Neural-network predictions (not first-principles results).

Task: estimate the ML-r²SCAN with HSE06's shift result for a-Ta22.5Al5.2Hf2.7O69.6 (remark: a learned potential made the glass; this method failed a lab check).
Answer: estimated Tauc gap 4.8 eV